Estimates for ideal, clean interfaces

formula & functional & remark & interfacial work of separation [J m⁻²] \\
\hline
Fm-3m ZrB12(100) on R-3 BaSnF6(10-10) & ML-predicted r2SCAN+rVV10 & this method failed a lab check: work of separation & 0.82 \\
orthorhombic Si$_2$CN$_4$ (100)/tetragonal Ba$_2$HfS$_4$ (001) junction & ML-predicted r2SCAN+rVV10 & - & 0.67 \\
tetragonal Ba$_2$CaWO$_6$ (110)/cubic InP (100) junction & ML-predicted r2SCAN+rVV10 & - & 1.29 \\
tetragonal CaMoO$_4$ (001)/tetragonal Ba$_4$Sb$_2$O (001) junction & ML-predicted r2SCAN+rVV10 & - & 0.69 \\